Rough figures, taken from calculations and perturbed at random.

Evaluating the metastable (−/0) thermodynamic transition level above the valence band edge for Al on Si's site next to P on Si's site in ZrSiO4 (I41/amd) with approximate hybrid DFT (HSE06) gives 6.46 eV.
System: the complex formed by a magnesium atom occupying a hafnium lattice site and a fluorine atom occupying an oxygen lattice site (Mg_Hf–F_O) in HfZrO₄ (hafnium zirconium oxide) (Pc, modeled as an ordered alloy) (remark: the host may rearrange around F_O–Mg_Hf(+1); the host may rearrange around Mg_Hf(0)); functional: approximate DFT (r2SCAN); binding energy (F_O[+] + Mg_Hf[0] → (F_O–Mg_Hf)[+], energy released on pairing): about 1.7 eV.
The approximate HSE06+SOC prediction for the barrier height for holes going from ZnTe to Zn₀.₅₆₂₅Cd₀.₄₃₇₅Se₀.₅Te₀.₅ of ZnTe/Zn0.5625Cd0.4375Se0.5Te0.5 on GaSb(001) is about 0.37 eV.
The table lists the approximate hybrid DFT (HSE06) binding energy (Cl_C[0] + Ti_Si[0] → (Cl_C–Ti_Si)[0], energy released on pairing) for the complex formed by a titanium atom occupying a silicon lattice site and a chlorine atom occupying a carbon lattice site (Ti_Si–Cl_C) in 4H-SiC as 0.89 eV.
For a system consisting of wide sample 6 of the Si/amorphous Ti₀.₅₀Si₀.₅₀ junction with Si replaced by Ga at site 10 of the film (coordination shell of 5 Ti and 3 Si), the approximate HSE06+SOC segregation energy relative to the bulk is about -0.90 eV.
Method: approximate HSE06+SOC; property: barrier height for holes going from Zn₀.₈₇₅Mg₀.₁₂₅S to ZnS; structure: a ZnMgS (87.5% Zn)/ZnS heterostructure, strained to ZnS₀.₉₃₇₅Se₀.₀₆₂₅ (001); value: -0.22 eV.
